Ba₆Ga₂N₄O₃ (space group P1̄) was studied in ML-r²SCAN, where its estimated band gap E_g equals 1.46 eV.